# Surrogate-model predictions for possibly hypothetical materials

Calculations on a N interstitial in Mg2VN3 [Cmc21, orthorhombic] with ML-r²SCAN with HSE06 band edges (remark: further charges may be stable) yield a (+1/0) donor level above the valence band of 1.01 eV.
Calculations on crystalline Pd on top of a-HfO2 with ML-r2SCAN meta-GGA (remark: a learned potential made the glass) yield a work of separation with slabs frozen at the interface geometry of 1.11 J/m².
With ML-r2SCAN meta-GGA, we obtain for Ca2BN2I [I4132, cubic] a compression modulus of 51.2 GPa.
With ML-r2SCAN meta-GGA, we obtain for the (131) surface plane of zinc aluminum selenide (ZnAl2Se4) [C2/m, monoclinic] a surface formation energy of 0.21 J/m².
With ML-r²SCAN+rVV10 with HSE06 band edges, we obtain for hexagonal BN (0001) on a NaBr (100) substrate a valence band offset (film relative to the substrate) of 0.10 eV.
With ML-r2SCAN meta-GGA, we obtain for DyMg4Ni2PtO9 [C2/m] (remark: without LO-TO splitting) a highest-frequency Γ mode without LO–TO splitting of 649 1/cm.
With ML-r2SCAN meta-GGA, we obtain for Rb4Ti3Pb3O14 [I222, orthorhombic] a hole effective mass mh* of 5.8 mₑ.
With ML-r2SCAN meta-GGA, we obtain for NbAl3 on Si(001), with segregated Mg an interfacial energy of 1.27 J/m².
Calculations on La4P3 [I-43d] with ML-r2SCAN meta-GGA yield an electrical resistivity at 300 K of 185 μΩ·cm.
With ML-r²SCAN+rVV10, we obtain for the Ca (100)/LaCuOSe (102) interface (remark: this method failed a lab check) a work of interfacial separation of 1.23 J/m².
Calculations on Hg3VO2F6 [R-3m, rhombohedral] with ML-r²SCAN+rVV10 yield a hole effective mass mh* of 8.9 mₑ.
With ML-r2SCAN meta-GGA, we obtain for Mn5Ga5Co3Ir5Pt2 [I-4m2] a ΔEf of -0.46 eV atom⁻¹.
With ML-r2SCAN meta-GGA, we obtain for a neutral Ti vacancy in TiAu2Zn [Fm-3m] (Ti-rich) a formation energy of 1.43 eV.
With ML-r²SCAN+rVV10, we obtain for LaCl2F [Immm, orthorhombic] a ΔEf of -3.32 eV atom⁻¹.
With ML-r2SCAN meta-GGA, we obtain for AlScN2 [P4/mmm] (at 300 K) a κL (isotopically pure) of 21.7 W/mK.
With ML-r2SCAN meta-GGA, we obtain for the La_Mg–Mg_La double antisite in LaMg2TaO6 [P21, monoclinic] (charge: 0) a formation energy of a close antisite pair of 2.06 eV.
Calculations on YScTe(110) [P4/nmm, tetragonal] with ML-r²SCAN+rVV10 yield a workfunction of 3.16 eV.
Calculations on an interstitial H atom in ScSbSe3 [R3m, rhombohedral] with an ML model of the study of a defect (r²SCAN+rVV10, against HSE06's band edges) (remark: further charges may be stable) yield a defect formation energy (DFE) with EF at the center of the band gap, under defect-favoring growth conditions of 1.53 eV.
Calculations on RuSr on top of a-Al2O3 with ML-r2SCAN meta-GGA (remark: a learned potential made the glass; this method failed a lab check) yield an effective metal work function of 3.29 eV.
With ML-r²SCAN+rVV10, we obtain for YHF2 [R3m] an estimated electronic band gap of 5.22 eV.
Calculations on largely disordered Ir3La on top of a-ZrO2 with ML-r2SCAN meta-GGA (remark: a learned potential made the glass; this method failed a lab check) yield an effective metal work function of 3.97 eV.
With ML-r2SCAN meta-GGA, we obtain for Al3Pd on top of a-ZrO2 (remark: a learned potential made the glass) a work of separation with slabs frozen at the interface geometry of 2.01 J/m².
With ML-HSE06 hybrid DFT, we obtain for F-site O in Ag2CrS2F [P-3m1, trigonal] (remark: further charges may be stable) a (+1/0) donor level above the valence band of 0.06 eV.
With ML-HSE06 hybrid DFT, we obtain for S4H3HfO3 [P21/c, monoclinic] an estimated electronic band gap of 3.57 eV.